Output of a DFT surrogate for real and hypothetical materials (not simulated directly).

With ML-r²SCAN+rVV10, we obtain for orthorhombic Nb4Te6SeS [Cmme, #67] a shear modulus of 21.8 GPa.

Calculations on tetragonal In14GaBi [P4/mmm, #123] with ML-r²SCAN yield a shear modulus of 5.0 GPa.